Compound; Space group; Functional; ΔEf [eV per atom]
Sc1 Tc2; P63/mmc, hexagonal; ML-r2SCAN; -0.33
Ta5IrGa2; I4/mcm; ML-r2SCAN; -0.38
Al2 Ga5 Mg2 Sc5; P21, monoclinic; ML-r2SCAN; -0.52
O9 P1 Ru1 Sn4; R-3, rhombohedral; ML-r2SCAN; -1.62
Cs3CeU2O9; P-3m1; ML-r2SCAN; -3.11
Ba1 Hf1 Se3; P63/mmc, hexagonal; ML-r2SCAN+rVV10; -1.87
C3 Zn2; P-3m1, trigonal; ML-r2SCAN; 0.25
Ge2 H8 N4 O4 Se1; P-1, triclinic; ML-r2SCAN+rVV10; -0.74